Fe5OC4 (space group Immm)
functional: ML-DFT-r2SCAN
interband ε_2 at 1.25 eV: 21.2

InH11C13O7 (space group I4/m)
functional: ML-r2SCAN+rVV10
Young's modulus (Y): 17.2 GPa

Ce2NiCuN (space group P2_1/m)
functional: ML-DFT-r2SCAN
θ_D: 250 K

Ag8Pd (space group I4/mmm)
functional: ML-DFT-r2SCAN
stiffness coefficient c66: 19.8 GPa

MgZnSe2 (space group I-42d)
functional: ML-r2SCAN+rVV10 and r2SCAN
effective d_33 along the optimum direction: 2.6 pC/N

Sc3Zn2SiSn3 (space group C2/m)
functional: ML-DFT-r2SCAN
stiffness coefficient c13: 47 GPa

YMg2VN4 (space group Pmn2_1), for T = 300 K
functional: ML-DFT-r2SCAN
κ_ph ∥ c: 14.0 W/(m·K)

Sr(111)/BaO(110)
functional: ML-r2SCAN+rVV10
remark: this method failed a lab check
min(W_sep, 2γ_metal): 0.83 J/m2

Mg6RhAg (space group R-3m)
functional: ML-DFT-r2SCAN
RMS Fermi velocity: 8.9 ×10⁵ m/s

MgGeAl2 (space group Cmcm)
functional: ML-DFT-r2SCAN
stiffness coefficient c66: 23.8 GPa

La2YAg3Sn3Te3Se6 (space group P3m1), at 300 K
functional: ML-r2SCAN+rVV10
phonon thermal conductivity κ_ph in grains of size 100 nm: 0.60 W/(m·K)

film of Co2FeAl(110) on TaIr3(100)
functional: ML-r2SCAN+rVV10
ΔΦ (Co2FeAl relative to TaIr3): -0.23 eV